Estimated by a model fitted to DFT

estimated r2SCAN+rVV10 run on Pm-3m LaMg(111) on P63/mmc Ti3Al(0001) finished: work of separation = 2.4 J/m2
estimated r2SCAN+rVV10 run on orthorhombic Cu₂SnTe₃(010)/hexagonal AlB₂(101̄2) junction finished: work of separation = 1.19 J/m2
estimated r2SCAN+rVV10 run on tetragonal Zr₃Si(100)/cubic Rb₃AuO(100) junction (remark: this method failed a lab check: work of separation) finished: work of separation = 1.87 J/m2
estimated r2SCAN+rVV10 run on hexagonal Zn(0001)/cubic LaZn(100) junction finished: work of separation = 1.99 J/m2